Calculated results with some random noise added

HfZrO4 (space group Pc), tungsten atom occupying a hafnium site beside aluminum on the hafnium site, an ordered alloy by approximate HSE06 (remark: some electrons of Al_Hf–W_Hf(-5) may be the host's own; Al_Hf–W_Hf(-5) may not be converged; some electrons of W_Hf(-4) may be the host's own) -> pair binding energy at total charge -5 -0.02 eV